monoclinic CeHfTi6O16 (Cm) | ML-r2SCAN meta-GGA | ion-clamped dielectric constant: 5.78
monoclinic Pb2HgSi2O7 (C2/c) | ML-r2SCAN meta-GGA | r2SCAN electronic dielectric constant: 3.97